orthorhombic Zn5Ni4Sc2 (Fmmm); ML-r2SCAN; ρ(300 K) 29.3 μΩ cm
trigonal Ru4Pd8Ga5Se14 (P3_1); ML-r2SCAN; ρ(300 K) 123 μΩ cm
cubic PdSb3 (Im-3); ML-r2SCAN; ρ(300 K) 49 μΩ cm
hexagonal Zn5Sm (P6/mmm); ML-r2SCAN; ρ(300 K) 21.5 μΩ cm
hexagonal Ca3PdNb2 (P6_3/mmc); ML-r2SCAN; ρ(300 K) 51 μΩ cm
orthorhombic AuSc3S (Cmcm); ML-r2SCAN; ρ(300 K) 72 μΩ cm
orthorhombic P2Cu2Au (Immm); ML-PBEsol; ρ(300 K) 20.9 μΩ cm
hexagonal CrSb (P6_3/mmc); ML-PBEsol; ρ(300 K) 37.0 μΩ cm
orthorhombic AuPt (Pmma); ML-PBEsol; ρ(300 K) 8.1 μΩ cm
cubic Ag2As14W6Au7 (Im-3m); ML-PBEsol + spin-orbit coupling; ρ(300 K) 89 μΩ cm
monoclinic Al2Au3Ag (C2/m); ML-r2SCAN; ρ(300 K) 13.5 μΩ cm
trigonal Pt9Sn4CuFeCa (P3m1); ML-r2SCAN; ρ(300 K) 32.6 μΩ cm
BaAuSn (Imm2); ML-r2SCAN; ρ(300 K) 66 μΩ cm
Y4SnSb3Se9 (Pc); ML-r2SCAN; ρ(300 K) 55 μΩ cm
cubic Al5Hf (F-43m); ML-r2SCAN; ρ(300 K) 24.7 μΩ cm
Fe3PtP (Pm-3m); ML-PBEsol; ρ(300 K) 49 μΩ cm
rhombohedral ReW9 (R-3m); ML-r2SCAN; ρ(300 K) 7.1 μΩ cm
Sc5AuSb2 (Pbam); ML-r2SCAN; ρ(300 K) 94 μΩ cm
cubic GdNdO2 (Fm-3m); ML-PBEsol; ρ(300 K) 28.0 μΩ cm
tetragonal Co2HfSi2 (I4/mmm); ML-r2SCAN; ρ(300 K) 12.0 μΩ cm
Ho2GaSi (P21/m); ML-r2SCAN; ρ(300 K) 36.6 μΩ cm
orthorhombic PtLuCN (Amm2); ML-r2SCAN; ρ(300 K) 33.5 μΩ cm
tetragonal Ti2Zr17Si6Ge4Sb7 (I4/mmm); ML-r2SCAN; ρ(300 K) 50 μΩ cm
Zr5RhAu9 (I4mm); ML-r2SCAN; ρ(300 K) 31.8 μΩ cm